Rough figures, taken from calculations and perturbed at random

According to approximate r2SCAN, interstitial Ge with charge +4 in GaN (wurtzite) (remark: In r2SCAN a form with the displaced host atom further from the guest, or the host further rearranged, lies up to 0.5 eV below the lowest compact form) has a migration energy (within the (0 0 1) plane) of 2.04 eV.
At the approximate HSE06 level, C on O's site next to interstitial Cu in α-quartz SiO2 (remark: the host may rearrange around C_O–Cu_i(-3); C_O–Cu_i(-3) may not be converged) shows a CBM-referenced depth of ε(-1/-3) of 0.47 eV.
According to approximate HSE06, the F_O-N_O complex in orthorhombic Si2N2O (remark: F_O–N_O(-2) has rearranged away from the named sites) has an equilibrium binding energy at the conduction band's bottom of -0.15 eV.
At the approximate HSE06 level, Al on Zr's site next to C on O's site in m-ZrO2 shows an association energy for Al_Zr(-1) + C_O(+2) → Al_Zr–C_O(+1) of 2.1 eV.
According to approximate HSE06, a nearest-neighbor pair of a Si atom at an interstitial site and In in place of one Si atom in silicon has a binding energy (positive if they attract) (In_Si(-1) + Si_i(+1) → In_Si–Si_i(0)) of 1.38 eV.
At the approximate HSE06 level, the P_Ge-P_Ge complex in alpha-quartz GeO2 (remark: the host may rearrange around P_Ge–P_Ge(0); the host may rearrange around P_Ge(-1)) shows a binding energy (attraction positive) for P_Ge(-1) + P_Ge(+1) → P_Ge–P_Ge(0) of 0.78 eV.
At the approximate HSE06 level, a complex of N at a S site and N at a S site in 2H-MoS2 (remark: N_S–N_S(-2) has its parts in two layers) shows a transition level above valence band (0/-2) of 0.93 eV.
At the approximate HSE06 level, Cl atom at an interstitial site, q = -1 in WSe2 (P63/mmc) (bulk 2H) (remark: r2SCAN's barrier changed by -0.29 eV from the smaller supercell to the larger, so it may not be converged in the cell's size) shows a long-range migration barrier (within the (0 0 1) plane) of 1.22 eV.
At the approximate HSE06 level, substitutional N on the B site with a vacant B site as its nearest neighbour in h-BN shows a position of the -1/-2 level above the VBM of 4.49 eV.
At the approximate HSE06 level, the Ga_Al substitutional defect directly beside the O monovacancy in θ-Al2O3 shows a reaction energy gain for Ga_Al(0) + v_O(-1) → Ga_Al–v_O(-1) of 1.39 eV.
According to approximate HSE06, the N_O-H_i pair in β-Ga2O3 has a binding energy, neutral complex from neutral partners of 3.55 eV.
At the approximate r2SCAN level, the F interstitial, q = -1 in GaP (F-43m) (zinc-blende) shows an energy barrier for diffusion (excluding formation) (in all three dimensions) of 0.96 eV.
According to approximate HSE06, a V_O vacancy beside a fluorine atom occupying an oxygen site in bixbyite Y2O3 has a fixed-charge binding energy for F_O(+1) + v_O(+2) → F_O–v_O(+3) of -0.74 eV.
According to approximate r2SCAN, P(i) in the +3 charge state in rhombohedral LiTaO3 has a migration barrier (within the (0 0 1) plane) of 3.44 eV.
At the approximate HSE06 level, a complex of carbon in place of one oxygen atom and tungsten substituting for hafnium in Hf0.5Zr0.5O2 in hafnia's polar orthorhombic form, with Hf and Zr in alternate (001) planes (remark: some electrons of C_O–W_Hf(-5) may be the host's own; some electrons of W_Hf(-6) may be the host's own; W_Hf(-6) may not be converged; the host may rearrange around W_Hf(-6)) shows an equilibrium binding energy at the conduction band's bottom of -0.75 eV.
According to approximate HSE06, the O_C substitutional defect adjacent to one C atom in an interstitial position in cubic diamond (C) has a binding energy associated with O_C(0) + C_i(0) → O_C–C_i(0) of 9.41 eV.